Estimated by a model fitted to DFT

[ML-predicted HSE] α-aluminum oxide in R-3c, No. 167, Ca_Al-C_i associate (remark: shallow levels aren't counted): transition level above valence band (-2/-3) = 5.96 eV
[ML-HSE] beta-silicon nitride in P63/m, No. 176, B_Si-Fe_Si associate (remark: shallow levels aren't counted): transition level above valence band (-2/-3) = 4.52 eV
[ML-predicted HSE] wurtzite gallium nitride in P63mc, No. 186, Se_N-Co_i associate (remark: shallow levels aren't counted): transition level above valence band (+2/0) = 3.19 eV
[ML-HSE] rutile tin dioxide, W_Sn-Cr_i associate (remark: shallow levels aren't counted): transition level above valence band (+4/+3) = 1.32 eV
[estimated HSE] zircon (ZrSiO4), Cl_O-Cr_i associate (remark: shallow levels aren't counted): transition level above valence band (-1/-2) = 6.33 eV
[ML-HSE] InGaZnO4 (IGZO) in P2/m, No. 10, Hf_In-Li_Ga associate, an ordered alloy (remark: shallow levels aren't counted): transition level above valence band (0/-1) = 0.82 eV
[ML-predicted HSE] ceria (CeO2) in Fm-3m, B on Ce's site next to interstitial Na (remark: shallow levels aren't counted): transition level above valence band (+2/+1) = 0.76 eV
[ML-predicted HSE] diamond (carbon), Bi_C-Cl_i associate (remark: shallow levels aren't counted): transition level above valence band (-1/-2) = 5.1 eV
[surrogate HSE] wurtzite AlN in P63mc, Fe on Al's site next to Nb on Al's site (remark: shallow levels aren't counted): transition level above valence band (+1/0) = 3.31 eV
[estimated HSE] m-zirconium dioxide, S_O-Si_Zr associate (remark: shallow levels aren't counted): transition level above valence band (+6/+4) = 0.8 eV
[ML-HSE] hexagonal lanthana in P-3m1, No. 164, Ga_La-N_i associate (remark: shallow levels aren't counted): transition level above valence band (+1/-1) = 2.62 eV
[ML-HSE] wurtzite ZnO in P63mc, Ga on Zn's site next to interstitial Be (remark: shallow levels aren't counted): transition level above valence band (+3/+1) = 2.35 eV
[ML-HSE] cubic gallium phosphide, Na_Ga-Zn_Ga associate (remark: shallow levels aren't counted): transition level above valence band (0/-1) = 0.17 eV
[estimated HSE] monoclinic hafnia in P21/c, No. 14, Mo_Hf-Ta_Hf associate (remark: shallow levels aren't counted): transition level above valence band (+2/+1) = 3.03 eV
[ML-predicted HSE] cubic indium phosphide in F-43m, No. 216, C_i-Mn_i associate (remark: shallow levels aren't counted): transition level above valence band (0/-1) = 1.25 eV
[estimated HSE] zinc-blende ZnSe in F-43m, Sb on Zn's site next to interstitial Cl (remark: shallow levels aren't counted): transition level above valence band (+1/0) = 0.34 eV
[ML-estimated HSE] 2H-WS2 in P63/mmc, Al on W's site next to interstitial Be (remark: shallow levels aren't counted): transition level above valence band (0/-1) = 0.37 eV
[ML-predicted HSE] 2H-WSe2 in P63/mmc, Be on W's site next to a vacancy of W (remark: shallow levels aren't counted): transition level above valence band (-1/-2) = 0.75 eV
[ML-predicted HSE] cubic scandia, Mn_Sc-Ni_i associate (remark: shallow levels aren't counted): transition level above valence band (+4/+3) = 0.49 eV
[ML-estimated HSE] zircon-type hafnium silicate, F_O-Ta_Hf associate (remark: shallow levels aren't counted): transition level above valence band (+2/+1) = 4.3 eV
[ML-estimated HSE] rock-salt magnesium oxide, Sn_Mg-Ti_Mg associate (remark: shallow levels aren't counted): transition level above valence band (-1/-2) = 6.5 eV
[surrogate HSE] β-Ga2O3 in C2/m, Ba on Ga's site next to Li on Ga's site (remark: shallow levels aren't counted): transition level above valence band (+1/0) = 1.05 eV
[ML-HSE] zinc-blende gallium antimonide, Mg_Ga-Re_Ga associate (remark: shallow levels aren't counted): transition level above valence band (+1/0) = 0.25 eV
[ML-estimated HSE] c-silicon, S_Si-Na_i associate (remark: shallow levels aren't counted): transition level above valence band (+1/0) = 1.04 eV
[ML-estimated HSE] anatase TiO2 in I41/amd, S on O's site next to a vacancy of Ti (remark: shallow levels aren't counted): transition level above valence band (0/-2) = 2.72 eV
[estimated HSE] zinc-blende gallium arsenide in F-43m, No. 216, In_Ga-F_i associate (remark: shallow levels aren't counted): transition level above valence band (+1/-1) = 0.17 eV
[estimated HSE] hexagonal germania, Ta_Ge-Cr_i associate (remark: shallow levels aren't counted): transition level above valence band (+2/+1) = 3.13 eV
[ML-predicted HSE] 4H-silicon carbide, Ni_Si-Vac_C associate (remark: shallow levels aren't counted): transition level above valence band (-1/-2) = 2.46 eV
[ML-HSE] HfZrO4 (HZO) in Pc, No. 7, S_O-Ta_Zr associate, an ordered alloy (remark: shallow levels aren't counted): transition level above valence band (+1/0) = 4.58 eV
[ML-HSE] α-quartz SiO2 in P3221, Zn on Si's site next to interstitial Na (remark: shallow levels aren't counted): transition level above valence band (0/-1) = 1.74 eV
[ML-predicted HSE] h-BN in P63/mmc, vacancy of B next to interstitial Cu (remark: shallow levels aren't counted): transition level above valence band (+1/0) = 1.14 eV
[estimated HSE] cubic yttria, Ca_Y-Mn_i associate (remark: shallow levels aren't counted): transition level above valence band (0/-1) = 4 eV